ML estimates for possibly hypothetical materials:

## WSr3 on amorphous HfO2
ML-r²SCAN results
remark: a learned potential made the glass; this method failed a lab check
effective metal work function: 3.2 eV

## Al2O3 with a NbSr metal gate
ML-r²SCAN results
remark: a learned potential made the glass; this method failed a lab check
effective metal work function: 3.3 eV

## crystalline W3Ta on amorphous HfSiO4
ML-r²SCAN results
remark: a learned potential made the glass; this method failed a lab check
effective metal work function: 4.3 eV

## Al2O3 with a crystalline Ag3Ti metal gate, with 2 O/nm² at the interface
ML-r²SCAN results
remark: a learned potential made the glass; this method failed a lab check
effective metal work function: 4.4 eV

## crystalline IrC on amorphous Al2O3 with 2 O/nm² between them
ML-r²SCAN results
remark: a learned potential made the glass; this method failed a lab check
effective metal work function: 5.1 eV

## crystalline Hf3WN4 on amorphous Al2O3 with 2 O/nm² between them
ML-r²SCAN results
remark: a learned potential made the glass; this method failed a lab check
effective metal work function: 4.0 eV

## HfO2 with an AuHf metal gate, with 4.5 O/nm² at the interface
ML-r²SCAN results
remark: a learned potential made the glass; this method failed a lab check
effective metal work function: 3.7 eV

## Al2O3 with a Mg3Sr metal gate
ML-r²SCAN results
remark: a learned potential made the glass; this method failed a lab check
effective metal work function: 3.3 eV

## ZrO2 with a Nb3Sb metal gate
ML-r²SCAN results
remark: a learned potential made the glass; this method failed a lab check
effective metal work function: 4.1 eV

## crystalline TiAlN2 on amorphous HfSiO4
ML-r²SCAN results
remark: a learned potential made the glass; this method failed a lab check
effective metal work function: 3.7 eV

## ZrO2 with an Ag3Zn metal gate, with 4.5 O/nm² at the interface
ML-r²SCAN results
remark: a learned potential made the glass; this method failed a lab check
effective metal work function: 5.1 eV

## ZrO2 with a Pt3Ru metal gate, with 2 O/nm² at the interface
ML-r²SCAN results
remark: a learned potential made the glass; this method failed a lab check
effective metal work function: 5.2 eV

## HfO2 with a crystalline WZrC2 metal gate
ML-r²SCAN results
remark: a learned potential made the glass; this method failed a lab check
effective metal work function: 4.0 eV

## Zn3Lu on amorphous HfSiO4
ML-r²SCAN results
remark: a learned potential made the glass; this method failed a lab check
effective metal work function: 3.8 eV

## ZrO2 with a Zr3Nb metal gate
ML-r²SCAN results
remark: a learned potential made the glass; this method failed a lab check
effective metal work function: 3.7 eV

## HfO2 with a largely disordered Mo3Ca metal gate
ML-r²SCAN results
remark: a learned potential made the glass; this method failed a lab check
effective metal work function: 3.5 eV

## Al2O3 with a crystalline Mo3Ru metal gate
ML-r²SCAN results
remark: a learned potential made the glass; this method failed a lab check
effective metal work function: 4.4 eV

## Al2O3 with a crystalline W3Ag metal gate
ML-r²SCAN results
remark: a learned potential made the glass; this method failed a lab check
effective metal work function: 4.4 eV

## Al2O3 with a crystalline AlC metal gate, with 4.5 O/nm² at the interface
ML-r²SCAN results
remark: a learned potential made the glass; this method failed a lab check
effective metal work function: 3.8 eV

## SiO2 with an Ir3Ta metal gate
ML-r²SCAN results
remark: a learned potential made the glass; this method failed a lab check
effective metal work function: 4.6 eV

## Sc3W on amorphous HfO2
ML-r²SCAN results
remark: a learned potential made the glass; this method failed a lab check
effective metal work function: 3.3 eV

## ZrO2 with a Cr3La metal gate, with 4.5 O/nm² at the interface
ML-r²SCAN results
remark: a learned potential made the glass; this method failed a lab check
effective metal work function: 3.5 eV

## CrZr on amorphous HfO2
ML-r²SCAN results
remark: a learned potential made the glass; this method failed a lab check
effective metal work function: 3.5 eV

## Co3Au on amorphous ZrO2
ML-r²SCAN results
remark: a learned potential made the glass; this method failed a lab check
effective metal work function: 4.5 eV